Surrogate-model predictions

crystal	theory	remark	work of separation per unit area [J m⁻²]
orthorhombic SrGd2O4 (001)/rhombohedral InSe (0001) stack	ML-predicted r2SCAN+rVV10	-	0.35
cubic GdSb (100)/tetragonal FeGa3 (001) stack	ML-predicted r2SCAN+rVV10	this method failed a lab check: work of separation	1.68
Fddd TiGe2(010) on R-3c GaF3(0001)	ML-predicted r2SCAN+rVV10	this method failed a lab check: work of separation	1.66
cubic ZnSe (110)/monoclinic La2Si2O7 (011) stack	ML-predicted r2SCAN+rVV10	-	0.56